1. Am₂GeSe in I4̄2d: ML-GW (G₀W₀@HSE06) predicted E_gap 0.11 eV
2. Cr2Mo3O12 in R-3: an ML model of an optimally tuned hybrid with spin-orbit coupling predicted E_gap 5.02 eV
3. Rb₂MoCl₆ in I4/mmm: ML-GW (G₀W₀@HSE06) predicted E_gap 2.52 eV
4. Pb8O5(PO4)2 in C2/m: ML-HSE06 predicted E_gap 3.39 eV